Surrogate-model predictions for real and hypothetical materials.

Within ML-r2SCAN meta-GGA, calcium carbonate (space group R3̄) is found to have a predicted bandgap of 5.79 eV. strontium tungstate (space group I4₁/a) was studied in ML-r²SCAN+rVV10, where its predicted bandgap equals 4.99 eV.